## junction between Al<sub>0.125</sub>Ga<sub>0.875</sub>As<sub>0.625</sub>Sb<sub>0.375</sub> and In<sub>0.1875</sub>Ga<sub>0.8125</sub>As<sub>0.25</sub>P<sub>0.75</sub>, (001) orientation, at the in-plane lattice constant of In<sub>0.25</sub>Ga<sub>0.75</sub>As
ML-HSE06+SOC results
remark: this method failed a lab check
conduction band offset (In<sub>0.1875</sub>Ga<sub>0.8125</sub>As<sub>0.25</sub>P<sub>0.75</sub> relative to Al<sub>0.125</sub>Ga<sub>0.875</sub>As<sub>0.625</sub>Sb<sub>0.375</sub>): 0.01 eV